Machine-learning estimates, not calculations

ML-predicted r2SCAN+rVV10 gives Pm-3m FeNi3(110) on C2/m CuAl(11-2) a work of separation of 4.07 J/m².

ML-predicted r2SCAN+rVV10 gives the Pt₆Si₅(001)/B₆As(01-12) interface (remark: this method failed a lab check: work of separation) a work of separation of 2.84 J/m².

ML-predicted r2SCAN+rVV10 gives the BaMoO₃(110)/cubic GeTe(100) interface (remark: this method failed a lab check: work of separation) a work of separation of 0.77 J/m².

ML-predicted r2SCAN+rVV10 gives Fm-3m TiN(100) on F-43m InAs(100) (remark: this method failed a lab check: work of separation) a work of separation of 1.04 J/m².

ML-predicted r2SCAN+rVV10 gives the Hf(10-11)/Li₂PdO₂(001) interface (remark: this method failed a lab check: work of separation) a work of separation of 4.02 J/m².

ML-predicted r2SCAN+rVV10 predicts that the rhombohedral BaTiO₃(11-20)/NaBr(100) interface has a work of separation of 0.42 J/m².

ML-predicted r2SCAN+rVV10 predicts that Fd-3m LaNi2(110) on P-3m1 Ti2O(0001) has a work of separation of 3.86 J/m².

ML-predicted r2SCAN+rVV10 predicts that the Ta₅N₆(10-10)/GdNbO₄(110) interface (remark: this method failed a lab check: work of separation) has a work of separation of 2.12 J/m².